Estimated by a model fitted to DFT

Formula	Method	Remark	Work of separation [J/m²]
Ti<sub>3</sub>O (10-10) deposited on BeO (0001)A	ML-predicted r²SCAN+rVV10	this method failed a lab check: work of separation	1.9
TaB<sub>2</sub> (0001) deposited on KErTe<sub>2</sub> (10-14)	ML-predicted r²SCAN+rVV10	this method failed a lab check: work of separation	1.53
SnO<sub>2</sub> (100) deposited on Ca<sub>3</sub>SnO (100)	ML-predicted r²SCAN+rVV10	-	1.38
Tm (10-11) deposited on YH<sub>2</sub> (111)	ML-predicted r²SCAN+rVV10	-	1.88